Estimated by a model fitted to DFT

Im-3m Na(110) on I4/mmm Ba2ZrO4(001) was studied in estimated r2SCAN+rVV10 (remark: this method failed a lab check: work of separation), where its work of separation equals 0.39 J/m².
Within estimated r2SCAN+rVV10, P63/mmc NiSb(10-11) on Fm-3m PbS(100) (remark: this method failed a lab check: work of separation) is found to have a work of separation of 1.29 J/m².